Crystal  Space group  Theory  Volume [Å³ per atom]
Ca2Si3O8  C2/m  ML-r2SCAN+rVV10  10.5
CsAlRuH6  P212121  ML-DFT-r2SCAN  13.4